Formula & Space group & System & Method & Remark & Result \\
\hline
WS2 & R3m, No. 160 & Ta at the W position (Ta_W) & ML-r2SCAN+rVV10 with HSE06 band edges & further charges may be stable & (0/-) level relative to the valence band maximum 0.07 eV \\
amorphous Ga46Si35Te19 oxide & - & - & ML-r2SCAN+rVV10 & a learned potential made the glass & dens. 3.98 g/cc \\
orthorhombic Ba2SeP & Cmcm & thulium replacing selenium, in the growth that favours it most & ML-r2SCAN+rVV10 with HSE06 band edges & further charges may be stable & defect formation energy with EF halfway between the VBM and CBM 3.25 eV \\
hexagonal V2AlC (0001)/tetragonal CsAuCl3 (001) interface & - & - & ML-r2SCAN+rVV10 with HSE06 band edges & this method failed a lab check & n-SBH 0.20 eV \\
Si0.71875Ge0.28125/Si0.3125Ge0.6875 on Ge(001) & - & - & ML-HSE06+SOC & this method failed a lab check & conduction band lineup (second layer measured from the first layer) 0.40 eV \\
InxAl1−xP (x = 0.5625)/In0.25Ga0.75As0.9375Sb0.0625 interface (substrate: GaAs(001)) & - & - & ML-HSE06+SOC & this method failed a lab check & valence band lineup (first layer measured from the second layer) -0.92 eV \\
KThGa3SnCl14 & P-1, No. 2 & - & ML-r2SCAN+rVV10 & - & effective mass (holes) 7.3 m_e \\
Ca5Re3O15Cl & I4mm, No. 107 & - & ML-DFT-r2SCAN & - & estimated band gap 3.25 eV \\